Output of a DFT surrogate for known or invented materials (not calculations):

Q: What does ML-r²SCAN+rVV10 give for a stack of two InGaS₃ monolayers (remark: this method failed a lab check)?
A: The work of separation is 0.259 J/m^2.

Q: What does ML-r²SCAN+rVV10 give for a stack of two PtI₄ monolayers (remark: this method failed a lab check)?
A: The work of separation is 0.267 J/m^2.

Task: estimate the ML-r²SCAN+rVV10 result for bilayer CrAsS4 (remark: this method failed a lab check).
Answer: work of separation 0.263 J/m^2

Task: estimate the ML-r²SCAN+rVV10 result for bilayer Y2S2O9 (remark: this method failed a lab check).
Answer: work of separation 0.328 J/m^2

Task: estimate the ML-r²SCAN+rVV10 result for a stack of two NbNi₂Te₂ monolayers (remark: this method failed a lab check).
Answer: work of separation 0.376 J/m^2

Task: estimate the ML-r²SCAN+rVV10 result for a stack of two LiNH₃Cl monolayers (remark: this method failed a lab check).
Answer: work of separation 0.358 J/m^2

Task: estimate the ML-r²SCAN+rVV10 result for a stack of two ZrNI monolayers (remark: this method failed a lab check).
Answer: work of separation 0.261 J/m^2

Q: What does ML-r²SCAN+rVV10 give for bilayer 1T-Nb2CS2 (remark: this method failed a lab check)?
A: The work of separation is 0.393 J/m^2.

Task: estimate the ML-r²SCAN+rVV10 result for bilayer P2S5 (remark: this method failed a lab check).
Answer: work of separation 0.202 J/m^2

Q: What does ML-r²SCAN+rVV10 give for a stack of two SnNbTe₄ monolayers (remark: this method failed a lab check)?
A: The work of separation is 0.352 J/m^2.

Task: estimate the ML-r²SCAN+rVV10 result for bilayer TaReTe4 (remark: this method failed a lab check).
Answer: work of separation 0.347 J/m^2

Q: What does ML-r²SCAN+rVV10 give for a stack of two GaSb₂ monolayers (remark: this method failed a lab check)?
A: The work of separation is 0.316 J/m^2.